Calculated results with some random noise added

1. zircon-type HfSiO4, first-neighbour pair formed by a single Si atom replacing Hf and Si on the Hf sublattice: approximate HSE06 binding energy (positive if they attract) (Si_Hf(0) + Si_Hf(+1) → Si_Hf–Si_Hf(+1)) 1.38 eV
2. 4H-SiC, interstitial F next to interstitial O: approximate HSE06 binding energy (positive if they attract) (F_i(-1) + O_i(0) → F_i–O_i(-1)) 0.95 eV
3. monoclinic HfO2 (space group P21/c), Nb on Hf's site next to S on O's site: approximate HSE06 (remark: a level of Nb_Hf–S_O may be missing) reaction energy gain for Nb_Hf(0) + S_O(0) → Nb_Hf–S_O(0) 0.17 eV
4. hexagonal GaN, F on the N sublattice and the As_N substitutional defect side by side: approximate HSE06 E_B (neutral) 1.05 eV
5. hexagonal La2O3, complex of a Ge atom occupying a La site and Si substituting for La: approximate HSE06 association energy for Ge_La(-3) + Si_La(+1) → Ge_La–Si_La(-2) 0.65 eV
6. 2H-WS2 (space group P63/mmc), one O atom in place of a host S atom adjacent to a vacant S site: approximate HSE06 Fermi-level-dependent binding energy at the valence band's top -0.04 eV
7. bixbyite Sc2O3, Zr at a site normally held by Sc adjacent to Zr on the Sc sublattice: approximate HSE06 Fermi-level-dependent binding energy at the conduction band's bottom 0.26 eV
8. monoclinic ZrO2 (space group P21/c), Ga on Zr's site next to Ti on Zr's site: approximate HSE06 binding energy (positive if they attract) (Fermi level at the conduction band's bottom) -0.49 eV